Q: What does ML-r2SCAN+rVV10 give for a film of monoclinic HfO₂(101̄) on monoclinic BaBiO₃(201̄) (remark: this method failed a lab check)?
A: The work of separation (WoS) is 1.7 J/m^2.

Q: What does ML-r2SCAN+rVV10 give for a film of B2 HoMg(100) on rock-salt ErAs(100) (remark: this method failed a lab check)?
A: The work of separation (WoS) is 1.7 J/m^2.

Task: estimate the ML-r2SCAN+rVV10 result for a film of tetragonal SrS₂(001) on rhombohedral GeTe(112̄0) (remark: this method failed a lab check).
Answer: work of separation (WoS) 0.9 J/m^2

Task: estimate the ML-r2SCAN+rVV10 result for Fd-3m YRh2(110) on C2/c Bi2Se3O10(100) (remark: this method failed a lab check).
Answer: work of separation (WoS) 3.3 J/m^2

Task: estimate the ML-r2SCAN+rVV10 result for a film of tetragonal Bi₂O₂Se(101) on hexagonal Ti(0001) (remark: this method failed a lab check).
Answer: work of separation (WoS) 3.7 J/m^2

Q: What does ML-r2SCAN+rVV10 give for a film of hexagonal C(0001) on cubic CsHgF₃(110) (remark: this method failed a lab check)?
A: The work of separation (WoS) is 0.3 J/m^2.

Task: estimate the ML-r2SCAN+rVV10 result for a film of cubic RbBr(100) on tetragonal ZnGa₂Se₄(100) (remark: this method failed a lab check).
Answer: work of separation (WoS) 0.1 J/m^2

Task: estimate the ML-r2SCAN+rVV10 result for a film of cubic GaP(100) on orthorhombic Ag₂GeS₃(110) (remark: this method failed a lab check).
Answer: work of separation (WoS) 1.3 J/m^2

Task: estimate the ML-r2SCAN+rVV10 result for Cc Cu2SnS3(010) on Pmna PdP2O6(010) (remark: this method failed a lab check).
Answer: work of separation (WoS) 0.7 J/m^2

Task: estimate the ML-r2SCAN+rVV10 result for a film of tetragonal HfO₂(001) on monoclinic HfS₃(001) (remark: this method failed a lab check).
Answer: work of separation (WoS) 0.3 J/m^2

Task: estimate the ML-r2SCAN+rVV10 result for a film of trigonal Nd₂O₂Se(011̄1) on hexagonal AlN(101̄0) (remark: this method failed a lab check).
Answer: work of separation (WoS) 1.4 J/m^2

Q: What does ML-r2SCAN+rVV10 give for a film of TiSi₂(010) [Cmcm] on hexagonal MoN(112̄0), coincidence cell 3 (remark: this method failed a lab check)?
A: The work of separation (WoS) is 3.8 J/m^2.